Estimates from a network trained on simulations for materials that may not exist (not calculations)

We ran ML-r2SCAN meta-GGA on Ni6SiB (Pmc21) and found that its shear modulus is 79 GPa. We ran ML-r2SCAN with hybrid band edges on the Si0.9Al0.1O1.67N0.19/ML MoTe2 interface (remark: a learned potential made the glass; this method failed a lab check) and found that its electron barrier is 2.27 eV. We ran ML-r2SCAN+rVV10 with HSE06 band edges on a MoO3(100)/RuGe(110) heterostructure and found that its valence offset (film less substrate) is -2.61 eV. We ran ML-r2SCAN and r2SCAN+rVV10 on monoclinic In5S9Sc5Se6 (P2_1/c) and found that its static dielectric constant is 15.4. We ran ML-r2SCAN meta-GGA on the (11-20) facet of hexagonal Ca4NaO7Sb (P6_3mc) (from the bulk band edges) and found that its ionization potential is 4.36 eV. We ran ML-r2SCAN meta-GGA on triclinic Al5C2N3O15 (P1) and found that its shear modulus is 63 GPa. When a TaO2(100)/monoclinic Al2O3(100) Schottky contact is calculated with ML-r2SCAN+rVV10 with HSE06 band edges (remark: this method failed a lab check), the electron barrier is 2.43 eV. We ran ML-r2SCAN+rVV10 with HSE06 band edges on Re(0001)/La2O3(0001) and found that its electron barrier is 1.87 eV.